Values estimated by a neural network for possibly hypothetical materials (not calculations):

Task: estimate the ML-r2SCAN+rVV10 with HSE06 band edges result for the Y (0001)–LiTaO₃ (101̄0) (lithium niobate type) interface.
Answer: n-SBH 0.57 eV

Q: What does ML-r2SCAN+rVV10 with HSE06 band edges give for the Mg (0001)–Si₃N₄ (101̄0) (α-silicon nitride structure) interface?
A: The n-SBH is 3.46 eV.

Q: What does ML-r2SCAN+rVV10 with HSE06 band edges give for the Cd (0001)–SrMoO₄ (001) (scheelite type) interface?
A: The n-SBH is 0.78 eV.

Task: estimate the ML-r2SCAN+rVV10 with HSE06 band edges result for Zr(0001) on ZrSiO4(101) (zircon structure).
Answer: n-SBH 1.87 eV

Q: What does ML-r2SCAN+rVV10 with HSE06 band edges give for the Ir (001)–SrO-ended SrTiO₃ (001) (cubic perovskite type) interface?
A: The n-SBH is 1.02 eV.

Task: estimate the ML-r2SCAN+rVV10 with HSE06 band edges result for CuPd(110) on KCl(001) (rock salt structure).
Answer: n-SBH 2.90 eV

Q: What does ML-r2SCAN+rVV10 with HSE06 band edges give for the In (101)–TiO2-ended SrTiO₃ (001) (cubic perovskite type) interface?
A: The n-SBH is 0.10 eV.

Task: estimate the ML-r2SCAN+rVV10 with HSE06 band edges result for the Co (0001)–MgF₂ (100) (rutile type) interface.
Answer: n-SBH 3.00 eV

Q: What does ML-r2SCAN+rVV10 with HSE06 band edges give for Os(0001) on SrMoO4(112) (scheelite structure)?
A: The n-SBH is 1.23 eV.

Task: estimate the ML-r2SCAN+rVV10 with HSE06 band edges result for the Bi (0001)–Sr-ended SrHfO₃ (101) (orthorhombic perovskite type) interface.
Answer: n-SBH 3.53 eV

Task: estimate the ML-r2SCAN+rVV10 with HSE06 band edges result for the K (110)–ScPO₄ (100) (zircon type) interface.
Answer: n-SBH 0.99 eV

Task: estimate the ML-r2SCAN+rVV10 with HSE06 band edges result for the Re (0001)–KCl (001) (rock salt type) interface.
Answer: n-SBH 2.78 eV

Task: estimate the ML-r2SCAN+rVV10 with HSE06 band edges result for the Pd (111)–SrO-ended SrTiO₃ (001) (cubic perovskite type) interface.
Answer: n-SBH 1.75 eV

Q: What does ML-r2SCAN+rVV10 with HSE06 band edges give for Pd(001) on SnO(001) (litharge structure)?
A: The n-SBH is 0.01 eV.

Task: estimate the ML-r2SCAN+rVV10 with HSE06 band edges result for the Cr (110)–InTaO₄ (1̄11) (wolframite type) interface.
Answer: n-SBH 1.41 eV

Q: What does ML-r2SCAN+rVV10 with HSE06 band edges give for the Zr (0001)–TiO₂ (101) (anatase structure) interface?
A: The n-SBH is 0.04 eV.

Q: What does ML-r2SCAN+rVV10 with HSE06 band edges give for the TiN (001)–ThO₂ (111) (fluorite type) interface?
A: The n-SBH is 1.57 eV.

Q: What does ML-r2SCAN+rVV10 with HSE06 band edges give for Rh(001) on Y2SiO5(−111) (X2 oxyorthosilicate structure)?
A: The n-SBH is 3.35 eV.

Q: What does ML-r2SCAN+rVV10 with HSE06 band edges give for the Ni (111)–Y₂SiO₅ (1̄11) (X2 oxyorthosilicate type) interface?
A: The n-SBH is 3.06 eV.

Q: What does ML-r2SCAN+rVV10 with HSE06 band edges give for the K (110)–YAlO₃ (010) (orthorhombic perovskite type) interface?
A: The n-SBH is 3.01 eV.

Task: estimate the ML-r2SCAN+rVV10 with HSE06 band edges result for the Ce (001)–Mg-ended KMgF₃ (001) (cubic perovskite type) interface.
Answer: n-SBH 2.60 eV

Q: What does ML-r2SCAN+rVV10 with HSE06 band edges give for the CuZn (110)–BaO-ended BaSnO₃ (001) (cubic perovskite type) interface?
A: The n-SBH is -0.15 eV.

Q: What does ML-r2SCAN+rVV10 with HSE06 band edges give for the Re (0001)–PbWO₄ (101) (scheelite type) interface?
A: The n-SBH is 1.70 eV.

Q: What does ML-r2SCAN+rVV10 with HSE06 band edges give for the Be (0001)–Sr-ended SrZrO₃ (101) (orthorhombic perovskite type) interface?
A: The n-SBH is 1.77 eV.

Q: What does ML-r2SCAN+rVV10 with HSE06 band edges give for the CuAu (101)–LaScO₃ (010) (orthorhombic perovskite type) interface?
A: The n-SBH is 3.55 eV.

Task: estimate the ML-r2SCAN+rVV10 with HSE06 band edges result for the Sn (100)–BaWO₄ (101) (scheelite type) interface.
Answer: n-SBH 2.75 eV

Task: estimate the ML-r2SCAN+rVV10 with HSE06 band edges result for the Fe (110)–SrF₂ (110) (fluorite type) interface.
Answer: n-SBH 3.24 eV

Task: estimate the ML-r2SCAN+rVV10 with HSE06 band edges result for the K (110)–ZnTiO₃ (0001) (ilmenite type) interface.
Answer: n-SBH 0.74 eV

Q: What does ML-r2SCAN+rVV10 with HSE06 band edges give for the Tl (0001)–WO₃ (1̄01) (monoclinic tungsten trioxide type) interface?
A: The n-SBH is 0.07 eV.

Q: What does ML-r2SCAN+rVV10 with HSE06 band edges give for the Ir (111)–SiC (110) (zinc blende structure) interface?
A: The n-SBH is 0.90 eV.

Task: estimate the ML-r2SCAN+rVV10 with HSE06 band edges result for In(101) on InTaO4(−111) (wolframite structure).
Answer: n-SBH 1.78 eV

Q: What does ML-r2SCAN+rVV10 with HSE06 band edges give for the Co (0001)–SnO₂ (101) (rutile type) interface?
A: The n-SBH is -0.05 eV.